palladium ditelluride/monolayer zirconium triselenide junction
functional: ML-r2SCAN+rVV10
work of separation without relaxation: 0.3 J/m2

monolayer BiOI on Ga(010)
functional: ML-r2SCAN+rVV10
work of separation without relaxation: 0.3 J/m2

vanadium ditelluride/monolayer hafnium diselenide junction
functional: ML-r2SCAN+rVV10
work of separation without relaxation: 0.3 J/m2

Pt3Sn(111)/monolayer WSi2N4 junction
functional: ML-r2SCAN+rVV10
work of separation without relaxation: 0.5 J/m2

molybdenum(110)/monolayer zirconium disulfide junction
functional: ML-r2SCAN+rVV10
work of separation without relaxation: 2.5 J/m2

cadmium(0001)/monolayer bismuth oxychloride junction
functional: ML-r2SCAN+rVV10
work of separation without relaxation: 0.3 J/m2

HfSiS/monolayer titanium trisulfide junction
functional: ML-r2SCAN+rVV10
work of separation without relaxation: 0.3 J/m2

antimony(0001)/monolayer WSSe (Se side down) junction
functional: ML-r2SCAN+rVV10
work of separation without relaxation: 0.2 J/m2